Surrogate-model predictions

When orthorhombic Cu3Sn(021) on top of orthorhombic TaNi3(010) is calculated with ML-predicted r²SCAN+rVV10, the work of separation is 3.6 J/m². When rhombohedral Ca2AsI(10-14) on top of cubic SnTe(100) is calculated with ML-predicted r²SCAN+rVV10, the work of separation is 0.9 J/m². We ran ML-predicted r²SCAN+rVV10 on Sb2O3(100) with an Al(001) overlayer (remark: this method failed a lab check: a work of adhesion's change between two substrates) and found that its work of separation is 0.3 J/m². We ran ML-predicted r²SCAN+rVV10 on tetragonal TiSb2(112) on top of hexagonal FeSn(0001) and found that its work of separation is 2.5 J/m². When cubic VRh3(100) on top of tetragonal BaO2(001) is calculated with ML-predicted r²SCAN+rVV10 (remark: this method failed a lab check: work of separation), the work of separation is 4.3 J/m². When trigonal GeO2(01-11) on top of SiO2(100) [I-42d] is calculated with ML-predicted r²SCAN+rVV10, the work of separation is 3.5 J/m². We ran ML-predicted r²SCAN+rVV10 on hexagonal InN(11-20) on top of tetragonal InGaSb2(112) [zincblende (110)] and found that its work of separation is 1.3 J/m². When cubic SrPd2(110) on top of orthorhombic ScGe(010) is calculated with ML-predicted r²SCAN+rVV10, the work of separation is 2.5 J/m².